Neither calculated nor measured, every value below is a machine-learned model's estimate of what the named method would find. Some random noise has been added.

Based on ML-estimated r2SCAN, the work of separation after relaxation for an overlayer of Ta(110) on anti-rutile-type Ti2N(111) with 11.7 atoms of F per square nanometre at the buried interface (remark: not checked against measurements) is estimated at 0.80 J/m².
ML-estimated r2SCAN | one N atom in place of a host Ge atom at an interface site in the Ni2Si (Co2Si type)/Ge(001) stack (remark: an idealized interface) | segregation energy (energy change on moving the dopant from inside the semiconductor to its most stable interface site) | -1.0 eV
Turning to a substitutional S atom at the buried interface of ScGe (CrB type)-covered Si(110) (remark: an idealized interface), the ML-estimated r2SCAN segregation energy per dopant atom amounts to -3.27 eV.
This section concerns a pair of adjacent defects in α-quartz SiO2 comprising Y substituting for Si and As substituting for Si, whose complex binding energy (sum of the two neutral formation energies minus that of the neutral pair) in ML-estimated HSE06 is 6.31 eV.
At the ML-estimated r2SCAN+rVV10 level, the work of separation (relaxed separated slabs minus the joined interface, per unit area, with the impurity on its preferred side) for quartz-type SiO2(0001) coated with Co(0001), with an amount of S equivalent to 0.54 ML at the boundary (remark: this method failed a lab check: a work of adhesion's change between two substrates) is 0.2 J/m2.
For a vacant site bordered by one N and two B in substitutional positions in germanium, the total binding energy (fully separated minus clustered, neutral charge states throughout) expected from ML-estimated HSE06 is 1.8 eV.
Within ML-estimated HSE06, the binding energy (drop in energy from two distant neutral defects to one neutral pair) for the Ta_i defect directly beside the Si_Sb substitutional defect in zinc-blende GaSb comes to 0.90 eV.
Note on an interface between Mo and SiGe(001) containing a single Mn interstitial (remark: an idealized interface): segregation energy per atom (most stable interface position minus a position inside the semiconductor) with ML-estimated r2SCAN is -2.7 eV.
The pairing energy (isolated neutral defects minus neutral pair, positive if bound) that ML-estimated HSE06 assigns to Ni on the Ga sublattice with an interstitial Ta atom as its nearest neighbour in zinc-blende GaAs is 1.88 eV.
Result for the K/SiGe(110) interface with one Au atom in an interstitial position (remark: an idealized interface), ML-estimated r2SCAN level, interface segregation energy: -2.8 eV.
Checked the ML-estimated HSE06 neutral complex binding energy for the first-neighbour pair formed by the B_Hf substitutional defect and an extra F atom between lattice sites in HfSiO4 (I41/amd) and got about 2.30 eV.
For the H interstitial at the plane of contact between RuO2 (rutile type) and Ge(001) (remark: an idealized interface), ML-estimated r2SCAN gives the dopant segregation energy (best interface site relative to the semiconductor interior, negative if the interface is preferred) as -1.6 eV.
For Al on the Si sublattice located at the SiGe(001)/TiNi2Ga boundary (remark: an idealized interface), ML-estimated r2SCAN gives the segregation energy (energy change on moving the dopant from inside the semiconductor to its most stable interface site) as about -0.8 eV.
For interstitial Fe attached to the C3V cluster in germanium, the interstitial detachment energy (cost of moving the added interstitial far from the cluster, all species neutral) at the ML-estimated HSE06 level of theory is 3.6 eV.
